Machine-learning estimates, not calculations

Calculations on Hf2Ge(112) (I4/mcm) grown on InTaO4(010) (P2/c) with estimated r2SCAN+rVV10 (remark: this method failed a lab check: work of separation) yield an ideal work of separation of 2.8 J/m^2. Calculations on Mo3Te4(10-11) (R-3) grown on LuPd(100) (Pm-3m) with estimated r2SCAN+rVV10 yield an ideal work of separation of 2.4 J/m^2. With estimated r2SCAN+rVV10, we obtain for Mo2C(101) (Pbcn) grown on NiB(010) (Cmcm) an ideal work of separation of 3.8 J/m^2. With estimated r2SCAN+rVV10, we obtain for Fe3Al2Si4(001) (Cmcm) grown on HfSiS(001) (P4/nmm) an ideal work of separation of 1.4 J/m^2. With estimated r2SCAN+rVV10, we obtain for Fd-3m Fe3O4(100) on Cmc21 Sr2Nb2O7(010) (remark: this method failed a lab check: work of separation) an ideal work of separation of 1.1 J/m^2. With estimated r2SCAN+rVV10, we obtain for LiTl(100) (Pm-3m) grown on Nb3Sn(100) (Pm-3n) an ideal work of separation of 2.1 J/m^2. With estimated r2SCAN+rVV10, we obtain for VIr3(111) (Pm-3m) grown on Ca(111) (Fm-3m) an ideal work of separation of 3 J/m^2. With estimated r2SCAN+rVV10, we obtain for Hf3AlN(001) (Cmcm) grown on Pt(111) (Fm-3m) an ideal work of separation of 5.3 J/m^2.